ML-r2SCAN+U predicts that Sr2Ni(TeO3)3 (P1) (at 300 K) has an isotopically pure lattice thermal conductivity of 0.8 W/(m K).